Neither calculated nor measured, every value below is a machine-learned model's estimate of what the named method would find. Some random noise has been added.

The surrogate HSE06 data give the pair binding strength (energy by which the neutral pair lies below its separate neutral constituents) for SiGe (F-43m) with Mn at a site normally held by Ge sitting right next to S on the Ge sublattice as about 2.1 eV.
The relaxed interfacial work of separation for the Co(0001)/ThO2(111) (fluorite structure) stack with 13.7 Al atoms per square nanometre between the layers (remark: not checked against measurements), according to surrogate r2SCAN, is 0.66 J/m2.
In the case of Nb-ended Nb2AlC(0001) (211 MAX structure) covered first with S at a coverage of 0.80 ML and then with Sn(100) (remark: this method has passed no lab check, and failed one on pairs that react), the relaxed separation work (lower of the values for leaving the impurity on the film or on the substrate) from surrogate r2SCAN+rVV10 is 0.6 J/m2.
If surrogate r2SCAN+rVV10 is used for the In(101)-on-polar orthorhombic hafnia-type ZrO2(210) interface carrying 9.5 Cl atoms per square nanometre (remark: this method failed a lab check: a work of adhesion's change between two substrates), the resulting relaxed separation energy per unit area is 0.7 J/m².
Question: For Te on the Se sublattice with the N_Se substitutional defect as its nearest neighbour in WSe2 (P63/mmc), what is the binding energy (cost of moving the two defects far apart, all species neutral) in surrogate HSE06? Answer: 0.6 eV.
Q: What is the surrogate r2SCAN relaxed interfacial work of separation for fluorite-type SrF2(110) coated with Pt(111), with Cl at a dose of 4.3e14 cm^-2 at the boundary (remark: not checked against measurements)? A: about 0.17 J/m2.
Turning to an interstitial Al atom at the interface that Si(001) forms with K (remark: an idealized interface), the surrogate r2SCAN solute segregation energy (energy with the dopant at its preferred interface site less that with it in the semiconductor) amounts to -1.7 eV.
This section concerns rhombohedral MoB2-type MoB2(01-12) covered first with B at 13.9 atoms per nm² and then with CoAl(110) (remark: not checked against measurements), whose work of separation (relaxed, with the impurity staying on whichever surface gives the lower energy) in surrogate r2SCAN is 3.81 J/m2.
Based on surrogate r2SCAN, the energy of segregation (dopant at the optimal interface site minus dopant in the semiconductor) for the S_Si substitutional defect at an interface site in the NiGe (MnP type)/SiGe(110) stack (remark: an idealized interface) is estimated at -2.1 eV.
Result for Mo(110) on ZrC(110) (rock salt structure) with 1.1e15 atoms/cm² of B where the two meet (remark: this method has passed no lab check, and failed one on pairs that react), surrogate r2SCAN+rVV10 level, relaxed interfacial work of separation: 4.5 J/m².
The predicted binding energy (drop in energy from two distant neutral defects to one neutral pair) for Si (Fd-3m) with one Na atom in an interstitial position sitting right next to the Ni_i defect, using surrogate HSE06, is about 1.19 eV.
We report the surrogate HSE06 attachment energy (one extra neutral interstitial joining a neutral cluster, positive if bound) for the Ni interstitial held at the vacancy-centred Al2V cluster in silicon as 2.6 eV.
For reference, the surrogate HSE06 pair binding strength (energy by which the neutral pair lies below its separate neutral constituents) for a defect pair in silicon with one Na atom in place of a host Si atom next to a substitutional Bi atom is about 2.0 eV.
This section concerns the interface between W(110) and TaN-ended Ta2N(10-11) (ε-Fe2N structure) containing 2.8e14 B atoms per square centimetre (remark: this method has passed no lab check, and failed one on pairs that react), whose relaxed separation energy per unit area in surrogate r2SCAN+rVV10 is 4.05 J/m2.
For reference, the surrogate HSE06 complex binding energy (sum of the two neutral formation energies minus that of the neutral pair) for the nearest-neighbour configuration of one Ba atom in place of a host W atom and interstitial Mo in bulk 2H-WS2 is 2.3 eV.
